Properties predicted by machine learning for materials that may not exist.

ML-r²SCAN with HSE06 band edges gives a bismuth-on-calcium antisite in Ca2BiNbO6 (space group R3) (remark: further charges may be stable) a (0/+) level relative to the valence band maximum of 3.13 eV.